Crystal, Theory, Schottky barrier height for electrons [eV]
CuPd(110)–LiAlO2(100) interface, ML-r2SCAN+rVV10 with HSE06 band edges, 2.71
Mo(110)–Al-terminated LiAlO2(101) interface, ML-r2SCAN+rVV10 with HSE06 band edges, 2.83
Sn(100)–Zr-terminated SrZrO3(010) interface, ML-r2SCAN+rVV10 with HSE06 band edges, 1.74
Cu(001) on CaF2(110) (fluorite structure), ML-r2SCAN+rVV10 with HSE06 band edges, 4.24
Mo(110)–LiTaO3(10−10) interface, ML-r2SCAN+rVV10 with HSE06 band edges, 0.98
Os(0001) on La2SiO5(−101) (X1 oxyorthosilicate structure), ML-r2SCAN+rVV10 with HSE06 band edges, 3.10
Hf(0001) on ThO2(111) (fluorite structure), ML-r2SCAN+rVV10 with HSE06 band edges, 1.48
Y(0001)–Sc2O3(110) interface, ML-r2SCAN+rVV10 with HSE06 band edges, 1.06
Rh(111)–NaTaO3(001) interface, ML-r2SCAN+rVV10 with HSE06 band edges, 0.68
Al(111)–LiTaO3(11−20) interface, ML-r2SCAN+rVV10 with HSE06 band edges, 0.81
Ir(111)–SrO-terminated SrTiO3(001) interface, ML-r2SCAN+rVV10 with HSE06 band edges, 1.84
Os(0001) on BaO(001) (rock salt structure), ML-r2SCAN+rVV10 with HSE06 band edges, 1.96